At the ML-r2SCAN+rVV10 level, the (001) surface of NiLaAgSe3 (Cmcm) (from the bulk band edges) shows an ionisation energy of 5.3 eV.
At the ML-HSE06 + spin-orbit coupling level, GaSb/InAsP (P content 18.75%) on a (001) GaSb substrate (remark: this method failed a lab check) shows a conduction band lineup (second layer measured from the first layer) of -0.8 eV.
According to ML-r2SCAN+rVV10, amorphous Si95Pb5 oxide (remark: a learned potential made the glass) has a formation energy per atom (E$_{form}$) of -2.9 eV per atom.
At the ML-r2SCAN level, amorphous Te$_{47}$Ge$_{19}$Sb$_{18}$Si$_{16}$ (remark: a learned potential made the glass) shows a dielectric constant κ (static) of 23.
At the ML-r2SCAN on a learned potential's paths level, migration of the Zn vacancy in orthorhombic zinc hafnium nitride (ZnHfN$_2$) (Pna2$_1$) (ion charge: 2, path: the easiest) shows a migration energy of 1.2 eV.
At the ML-BEEF-vdW, on RPBE's structures level, the (20-1) surface of Y2Ru2Si (C2/c) shows a BEEF-vdW adsorption energy of CO of -2.4 eV.
According to ML-r2SCAN with HSE06 band edges, Pt$_3$Si in contact with GaSb (001) (remark: this method failed a lab check) has an n-type barrier height of 0.4 eV.
At the ML-r2SCAN level, the orthorhombic intermetallic MgPtCuAu(010) surface (Pmmm) shows a surface energy of 1.6 J/m².
At the ML-r2SCAN level, monoclinic copper gold oxide (Cu$_2$AuO$_4$) (C2/m) shows a rigidity modulus of 32 GPa.
According to ML-r2SCAN+rVV10 with HSE06 band edges, RuO$_2$ (101)/Bi$_{12}$GeO$_{20}$ (110) (remark: this method failed a lab check) has an n-type barrier height of 1.6 eV.
According to ML-r2SCAN with HSE06's shift, amorphous Zn$_{0.92}$Al$_{0.08}$O$_{0.81}$N$_{0.15}$ (remark: a learned potential made the glass; this method failed a lab check) has an estimated Tauc gap of 2.1 eV.
At the ML model of a learned potential level, amorphous Si52Sc20Al17La11 oxynitride with 21% N shows a mass per unit volume of 3.4 g/cm³.